Properties predicted by machine learning for materials that may not exist (not first-principles results):

With ML-r2SCAN+rVV10, we obtain for a (-121)-oriented C₁₈H₃₂O₂₂Y₂ surface in P-1 (from the bulk band edges) a valence band maximum below the vacuum level of 6.43 eV.
With ML-r2SCAN+rVV10, we obtain for a (110)-oriented AsPRuSi surface in Pnma (from the bulk band edges) a valence band maximum below the vacuum level of 5.09 eV.
Calculations on a (010)-oriented CsFeO₇P₂ surface in P2₁/c (from the bulk band edges) with ML-DFT-HSE06 yield a valence band maximum below the vacuum level of 8.00 eV.
With ML-r2SCAN+U, we obtain for the (11-1) surface of LiFeP2O7 in P1 (from the bulk band edges) a valence band maximum below the vacuum level of 8.57 eV.
Calculations on a (100)-oriented Ca₃O₈V₂ surface in I4₁22 (from the bulk band edges) with ML-DFT-r2SCAN yield a valence band maximum below the vacuum level of 7.30 eV.
With ML-DFT-HSE06, we obtain for a (11-20)-oriented AlSb surface in P6₃mc (from the bulk band edges) a valence band maximum below the vacuum level of 5.08 eV.
With ML-DFT-r2SCAN, we obtain for a (001)-oriented GaH₄Li surface in Cmcm (from the bulk band edges) a valence band maximum below the vacuum level of 7.08 eV.
With ML-DFT-HSE06, we obtain for a (10-1)-oriented O₇Rb₂Te₂ surface in P2₁/c (from the bulk band edges) a valence band maximum below the vacuum level of 6.92 eV.
Calculations on a (102)-oriented GdNaO₄Ti surface in P-42₁m (from the bulk band edges) with ML-DFT-HSE06 yield a valence band maximum below the vacuum level of 6.54 eV.
With ML-DFT-HSE06, we obtain for a (10-11)-oriented Ba₃O₉Y₄ surface in R32 (from the bulk band edges) a valence band maximum below the vacuum level of 5.46 eV.
Calculations on a (100)-oriented Cd₂SSe surface in P-4m2 (from the bulk band edges) with ML-r2SCAN+rVV10 yield a valence band maximum below the vacuum level of 6.12 eV.
Calculations on a (100)-oriented BiHO₆Se₂ surface in Cmc2₁ (from the bulk band edges) with ML-DFT-HSE06 yield a valence band maximum below the vacuum level of 7.67 eV.